Estimates, from a fitted model

# ML-estimated band gap E_g [eV]; ML-estimated temperature of fusion [K]; ML-estimated bulk modulus K [gigapascals]
CdFeClO2 | 2.05 1254 70
Ag2AsS3 | 1.85 733 37
Li2In2Ge0.92Ir0.08S6 | 3.20 1163 34
K2Ge5BIO15 | 4.42 1190 56
RbSnCl2Br | 2.88 570 17
NaCr5S8 | 1.08 1575 74
Ba3YP3O12 | 7.07 1807 78
Ba2As3 | 0.66 1425 38
Zn0.9Cd0.1Se | 2.52 1601 63
Ge2N3H | 3.90 1353 100
Li1.16N1.1328Br0.0472Sb0.66O4 | 3.49 698 36
Ir6As32S21 | 1.23 1044 66
Cd0.65Zn0.35O | 2.74 1580 140
B0.8La0.2P | 0.98 1868 120
K2Zn2S3 | 3.72 1265 36
MgMoPb2O6 (No. 87) | 2.57 1402 100
Rb0.98Cs0.02InI4 | 2.79 625 9
KGd(TeO3)2 (No. 62) | 3.76 1256 42
Gd0.94Pr0.06Cl3 | 5.59 935 39
NaHgVO4 | 2.98 999 68
Bi1.9Sc0.1S3 | 1.18 1072 39
Sb1.3Te4PbC0.7 | 0.56 785 32
Ga2SnSe4 | 1.84 1050 30
RbInTe2 | 1.88 1044 17
YbV0.99Ta0.01O4 | 3.81 2071 140
Cs3Bi0.95Sb1.05Br9 | 2.38 925 14
Li2Ga2GeTe6 (No. 43) | 1.11 846 25
N0.94P0.06As2 | 1.46 804 37
InH6I3O3 | 3.21 535 14
K2SbAgSe4 | 1.61 810 18
Al2Ag2Bi2Se3Cl8 | 1.99 686 25
Nd1.97La0.03O3 | 4.79 2422 140